ML estimates for real and hypothetical materials.

Calculations on a neutral vacant Ga site in Er2GaTe (#63) (Ga-rich) with ML-r²SCAN yield a defect formation enthalpy ΔH_f of 2.81 eV. With ML-r²SCAN+rVV10, we obtain for Ca(111) covered by Rh(110) (remark: this method failed a lab check) a work of separation per unit area of 3.35 J/m2.